Q: What does ML-r2SCAN+rVV10 with HSE06 band edges give for a hexagonal Zn(0001)/trigonal GaAsO4(01-12) Schottky contact (remark: this method failed a lab check)?
A: The electron barrier is 1.11 eV.

Q: What does ML-r2SCAN+rVV10 with HSE06 band edges give for P63/mmc CuS(0001) on P-3c1 Mg4Nb2O9(0001) (remark: this method failed a lab check)?
A: The electron barrier is 2.02 eV.

Task: estimate the ML-r2SCAN+rVV10 with HSE06 band edges result for an orthorhombic ZrPtGe(001)/cubic ZnTe(110) Schottky contact (remark: this method failed a lab check).
Answer: electron barrier 0.96 eV

Q: What does ML-r2SCAN+rVV10 with HSE06 band edges give for a body-centered cubic Nb(100)/rhombohedral Ca2PI(0001) Schottky contact (remark: this method failed a lab check)?
A: The electron barrier is 0.78 eV.

Task: estimate the ML-r2SCAN+rVV10 with HSE06 band edges result for P63/mmc Pt2B(0001) on P-1 In4Sn3O12(01-1) (remark: this method failed a lab check).
Answer: electron barrier -0.12 eV

Task: estimate the ML-r2SCAN+rVV10 with HSE06 band edges result for a tetragonal TiAl(110)/cuprite Cu2O(110) Schottky contact (remark: this method failed a lab check).
Answer: electron barrier 0.71 eV

Q: What does ML-r2SCAN+rVV10 with HSE06 band edges give for a hexagonal VP(10-10)/monoclinic Ga2O3(100) Schottky contact (remark: this method failed a lab check)?
A: The electron barrier is 0.84 eV.

Q: What does ML-r2SCAN+rVV10 with HSE06 band edges give for a tetragonal InBi(001)/cubic RuS2(100) Schottky contact (remark: this method failed a lab check)?
A: The electron barrier is 0.41 eV.

Task: estimate the ML-r2SCAN+rVV10 with HSE06 band edges result for P6/mmm ZrB2(10-11) on R-3c Al2O3(0001) (remark: this method failed a lab check).
Answer: electron barrier 4.35 eV

Task: estimate the ML-r2SCAN+rVV10 with HSE06 band edges result for Fm-3m Co2FeAl(100) on Cm InGa3N4(010) [wurtzite (11-20)] (remark: this method failed a lab check).
Answer: electron barrier 0.38 eV

Q: What does ML-r2SCAN+rVV10 with HSE06 band edges give for a L12 VRh3(111)/tetragonal Ba2ZnN2(110) Schottky contact (remark: this method failed a lab check)?
A: The electron barrier is -0.08 eV.

Q: What does ML-r2SCAN+rVV10 with HSE06 band edges give for a face-centered cubic Au(111)/orthorhombic Sr3GeO(010) Schottky contact (remark: this method failed a lab check)?
A: The electron barrier is 0.94 eV.

Q: What does ML-r2SCAN+rVV10 with HSE06 band edges give for a cubic AuZn(110)/cubic Si(100) Schottky contact (remark: this method failed a lab check)?
A: The electron barrier is 0.61 eV.

Task: estimate the ML-r2SCAN+rVV10 with HSE06 band edges result for an α-Al(100)/orthorhombic Sn2S3(001) Schottky contact (remark: this method failed a lab check).
Answer: electron barrier 0.52 eV

Q: What does ML-r2SCAN+rVV10 with HSE06 band edges give for a tetragonal TiAl(101)/rhombohedral Sb2Te2Se(0001) Schottky contact (remark: this method failed a lab check)?
A: The electron barrier is -0.31 eV.

Task: estimate the ML-r2SCAN+rVV10 with HSE06 band edges result for a cubic Ca(110)/cubic ZnGa2O4(100) Schottky contact (remark: this method failed a lab check).
Answer: electron barrier 0.18 eV

Q: What does ML-r2SCAN+rVV10 with HSE06 band edges give for a tetragonal TiGa3(112)/cotunnite-type BaH2(100) Schottky contact (remark: this method failed a lab check)?
A: The electron barrier is 1.31 eV.

Q: What does ML-r2SCAN+rVV10 with HSE06 band edges give for a cubic YB6(110)/orthorhombic CsPbBr3(010) Schottky contact (remark: this method failed a lab check)?
A: The electron barrier is 0.67 eV.

Q: What does ML-r2SCAN+rVV10 with HSE06 band edges give for a cubic ScAs(100)/orthorhombic Te2SO7(010) Schottky contact (remark: this method failed a lab check)?
A: The electron barrier is 0.43 eV.

Q: What does ML-r2SCAN+rVV10 with HSE06 band edges give for a hexagonal V2AlC(10-10)/cubic CdS(110) Schottky contact (remark: this method failed a lab check)?
A: The electron barrier is -0.04 eV.

Task: estimate the ML-r2SCAN+rVV10 with HSE06 band edges result for a hexagonal Ho(10-10)/orthorhombic Sr3Sn2O7(100) Schottky contact (remark: this method failed a lab check; 4f levels left out).
Answer: electron barrier -0.23 eV

Q: What does ML-r2SCAN+rVV10 with HSE06 band edges give for an orthorhombic Cu2SnTe3(010)/orthorhombic BiInO3(100) Schottky contact (remark: this method failed a lab check)?
A: The electron barrier is 1.43 eV.

Task: estimate the ML-r2SCAN+rVV10 with HSE06 band edges result for an orthorhombic YGe3(021)/tetragonal TeO2(110) Schottky contact, fit 2 (remark: this method failed a lab check).
Answer: electron barrier 1.78 eV

Q: What does ML-r2SCAN+rVV10 with HSE06 band edges give for a hexagonal Cr2AlC(0001)/hexagonal CuAlO2(10-10) Schottky contact (remark: this method failed a lab check)?
A: The electron barrier is 1.64 eV.